# Estimates from a network trained on simulations for known or invented materials (not calculations)

[ML-r2SCAN+rVV10 with HSE06 band edges] P6₃cm GdInO₃(112̄0)/I4/mmm Ba₂ZrS₄(001) (remark: 4f levels left out): valence band step from Ba₂ZrS₄ to GdInO₃ = -1.30 eV
[ML-r2SCAN+rVV10 with HSE06 band edges] P6₃/mmc K₃P(101̄0)/Fm3̄m KCl(100): valence band step from KCl to K₃P = 4.67 eV
[ML-r2SCAN+rVV10 with HSE06 band edges] P3₁21 Te(101̄0)/Pna2₁ MgSiN₂(100): valence band step from MgSiN₂ to Te = 1.96 eV
[ML-r2SCAN+rVV10 with HSE06 band edges] F4̄3m GaAs(110)/P6₃mc BeO(112̄0), lattice match 2: valence band step from BeO to GaAs = 3.76 eV
[ML-r2SCAN+rVV10 with HSE06 band edges] C2/c Nb2O5(001) on Pbcn BiVO4(010): valence band step from BiVO₄ to Nb₂O₅ = -0.33 eV
[ML-r2SCAN+rVV10 with HSE06 band edges] R3̄c Ga₂O₃(011̄2)/R3̄m Sr₂NBr(101̄4): valence band step from Sr₂NBr to Ga₂O₃ = -2.31 eV
[ML-r2SCAN+rVV10 with HSE06 band edges] P6₃/mmc InGaO₃(0001)/R3̄m KTbS₂(101̄1) (remark: 4f levels left out): valence band step from KTbS₂ to InGaO₃ = -2.15 eV
[ML-r2SCAN+rVV10 with HSE06 band edges] I4̄2d CdSiAs₂(101)/Fm3̄m PbS(110): valence band step from PbS to CdSiAs₂ = -0.05 eV